Approximate values from a learned model for materials that may not exist (not calculations)

With ML-r²SCAN, we obtain for Hf4ScTi in R3m an atomization energy per atom with SOC of 5.43 eV atom⁻¹.
Calculations on CoGa2Zr6 in P-62m with ML-r²SCAN yield an atomization energy per atom with SOC of 5.32 eV atom⁻¹.